Task: estimate the ML model of the study of adsorption in HSE06+D4 (starting from r2SCAN+rVV10's structures) result for the (10-11) surface of LaRu2Zn3 (P6/mmm).
Answer: energy change on oxygen adsorption using the HSE06 hybrid functional with Grimme's D4 dispersion -0.94 eV

Q: What does ML-RPBE give for the (112) facet of orthorhombic GeS (Ima2)?
A: The RPBE-calculated oxygen adsorption energy ΔE_O* is 0.89 eV.

Q: What does ML-RPBE give for the (20-1) facet of monoclinic Al<sub>3</sub>Mo<sub>3</sub>Si<sub>2</sub>As (C2)?
A: The RPBE-calculated hydrogen adsorption energy ΔE_H* is -0.37 eV.

Q: What does an ML model of the study of adsorption in HSE06+D4 (starting from r2SCAN's structures) give for the (100) facet of monoclinic GaBO<sub>3</sub> (P2<sub>1</sub>/m)?
A: The energy change on fluorine adsorption using the HSE06 hybrid functional with Grimme's D4 dispersion is 2.56 eV.

Task: estimate the ML model of the study of adsorption in HSE06 (starting from r2SCAN's structures) result for the (001) facet of orthorhombic barium chromium nitride BaCrN<sub>3</sub> (Cmcm).
Answer: H adsorption energy (HSE06) -0.67 eV

Task: estimate the ML-RPBE result for the (100) facet of cubic indium aluminum phosphide In<sub>3</sub>AlP<sub>4</sub> (P-43m).
Answer: RPBE-calculated oxygen adsorption energy ΔE_O* 0.19 eV

Q: What does an ML model of the study of adsorption in HSE06+D4 (starting from r2SCAN's structures) give for a (111) slab of MgMnNi4 (F-43m)?
A: The energy change on hydrogen adsorption using the HSE06 hybrid functional with Grimme's D4 dispersion is -0.88 eV.

Task: estimate the ML-RPBE result for the (001) facet of tetragonal intermetallic Sr<sub>4</sub>Fe<sub>3</sub>Al<sub>16</sub> (P4/mmm).
Answer: RPBE E<sub>ad</sub>(NH<sub>2</sub>) -0.76 eV

Task: estimate the ML-r²SCAN result for the (001) facet of orthorhombic intermetallic MgIr<sub>2</sub>In<sub>2</sub> (Immm).
Answer: hydrogen adsorption energy calculated with the r²SCAN functional -0.55 eV

Task: estimate the ML model of the study of adsorption in HSE06 (starting from r2SCAN's structures) result for the (110) surface of CoRu3 (Fm-3m).
Answer: CO adsorption energy (HSE06) -2.07 eV

Q: What does ML-r²SCAN give for the (130) facet of orthorhombic intermetallic LaAg<sub>5</sub>Al<sub>7</sub> (Imm2)?
A: The oxygen adsorption energy calculated with the r²SCAN functional is -2.11 eV.

Q: What does ML-RPBE give for the (001) facet of orthorhombic Nb<sub>4</sub>B<sub>3</sub>C<sub>2</sub> (Cmcm)?
A: The RPBE-calculated nitrogen adsorption energy ΔE_N* is -0.71 eV.

Task: estimate the ML-r²SCAN result for the (011) facet of orthorhombic strontium silver silicide SrAgSi (Immm).
Answer: nitrogen adsorption energy calculated with the r²SCAN functional -0.37 eV

Q: What does ML-RPBE give for the (111) surface of KReBr6 (C2/c)?
A: The RPBE-calculated hydrogen adsorption energy ΔE_H* is -0.02 eV.

Task: estimate the ML-RPBE result for the (112) facet of tetragonal intermetallic Tb<sub>4</sub>Tc<sub>3</sub>Pd (P4/mmm).
Answer: RPBE-calculated hydrogen adsorption energy ΔE_H* -0.94 eV

Q: What does ML-RPBE give for the (10-10) facet of trigonal Th<sub>2</sub>SiTe<sub>2</sub> (P-3m1)?
A: The RPBE-calculated chlorine adsorption energy ΔE_Cl* is -1.53 eV.

Task: estimate the ML-RPBE result for the (001) facet of orthorhombic intermetallic Fe<sub>5</sub>Co<sub>6</sub>Al (Immm).
Answer: RPBE E<sub>ad</sub>(OH) -0.45 eV

Q: What does ML-RPBE give for the (001) facet of orthorhombic Ti<sub>2</sub>Nb<sub>3</sub>Ge<sub>4</sub>Mo<sub>3</sub> (Pmma)?
A: The RPBE-calculated hydrogen adsorption energy ΔE_H* is -0.41 eV.

Task: estimate the ML model of the study of adsorption in HSE06 (starting from r2SCAN's structures) result for the (11-2) facet of monoclinic intermetallic Cu<sub>4</sub>ZnTl (C2/m).
Answer: H adsorption energy (HSE06) -0.21 eV

Q: What does ML-RPBE give for the (111) facet of tetragonal rhodium osmium silicide Rh<sub>23</sub>OsSi<sub>8</sub> (P4/mmm)?
A: The RPBE E<sub>ad</sub>(OH) is -0.08 eV.

Task: estimate the ML model of the study of adsorption in HSE06 (starting from r2SCAN's structures) result for the (331) facet of cubic intermetallic MgZrPdAg (F-43m).
Answer: OH adsorption energy (HSE06) -1.85 eV

Q: What does ML-r²SCAN give for the (01-18) facet of rhombohedral intermetallic Sc<sub>2</sub>Mn<sub>3</sub>Co (R-3m)?
A: The hydrogen adsorption energy calculated with the r²SCAN functional is -0.96 eV.

Task: estimate the ML model of the study of adsorption in HSE06 (starting from r2SCAN's structures) result for the (10-10) surface of RbHf4N5 (P63mc).
Answer: OH adsorption energy (HSE06) -2.11 eV

Q: What does an ML model of the study of adsorption in HSE06 (starting from r2SCAN's structures) give for the (110) facet of orthorhombic silver calcium gallium telluride AgCaGaTe<sub>3</sub> (C222<sub>1</sub>)?
A: The O adsorption energy (HSE06) is 1.12 eV.

Task: estimate the ML model of the study of adsorption in HSE06+D4 (starting from r2SCAN's structures) result for the (110) surface of Y5CSe4 (I4/m).
Answer: energy change on hydrogen adsorption using the HSE06 hybrid functional with Grimme's D4 dispersion -0.70 eV

Task: estimate the ML-RPBE result for the (011) facet of monoclinic intermetallic Sr<sub>2</sub>AuIn (P2<sub>1</sub>/m).
Answer: RPBE-calculated oxygen adsorption energy ΔE_O* -1.47 eV

Task: estimate the ML model of the study of adsorption in HSE06+D4 (starting from r2SCAN's structures) result for the (001) facet of orthorhombic Ti<sub>3</sub>CBi<sub>2</sub> (Cmme).
Answer: energy change on oxygen adsorption using the HSE06 hybrid functional with Grimme's D4 dispersion -0.85 eV

Q: What does ML-r²SCAN give for the (11-21) surface of TaRhB (P-62m)?
A: The hydrogen adsorption energy calculated with the r²SCAN functional is -0.96 eV.

Task: estimate the ML model of the study of adsorption in HSE06+D4 (starting from r2SCAN's structures) result for the (100) facet of monoclinic Zr<sub>4</sub>AsSe<sub>5</sub> (C2/m).
Answer: energy change on hydrogen adsorption using the HSE06 hybrid functional with Grimme's D4 dispersion 0.41 eV

Q: What does ML-r²SCAN give for the (0001) facet of trigonal rubidium mercury rhodium chloride RbHgRhCl<sub>6</sub> (P312)?
A: The sulfur adsorption energy calculated with the r²SCAN functional is 1.15 eV.

Task: estimate the ML-RPBE result for the (110) facet of tetragonal intermetallic Mg<sub>5</sub>CuIn<sub>4</sub> (P4/mmm).
Answer: RPBE E<sub>ad</sub>(CO) -0.33 eV

Task: estimate the ML model of the study of adsorption in HSE06 (starting from r2SCAN's structures) result for the (001) surface of Ba3Si (P42/n).
Answer: H adsorption energy (HSE06) -0.68 eV